Output of a DFT surrogate for possibly hypothetical materials (not simulated directly).

[ML-DFT (r2SCAN)] Pd2Tl2In [P-3m1], (0001) surface: surface energy σ = 0.50 J/m²
[ML-DFT (r2SCAN)] F-doped Ir at 500 K: ΔG_seg at grain boundaries = -1.58 eV